{"compound": "RbLi4Cu3O8", "space_group": "Pnnm", "method": "ML-r2SCAN", "heat of formation [eV per atom]": -1.27}
{"compound": "film of CaCl2(100) on LaOF(100)", "method": "ML-r2SCAN+rVV10 with HSE06 band edges", "valence band lineup (CaCl2 measured from LaOF) [eV]": -1.06}
{"compound": "amorphous Al2O3 with a crystalline Mo3TaN4 overlayer, with 2 interfacial O atoms per nm²", "method": "ML-r2SCAN", "remark": "a learned potential made the glass", "work of adhesion W_ad for rigid separation [J/m^2]": 2.77}
{"compound": "(AsH4)2Cu(PO3F)2·2H2O", "space_group": "C2/m", "method": "ML-r2SCAN+U+rVV10", "heat of formation [eV per atom]": -1.20}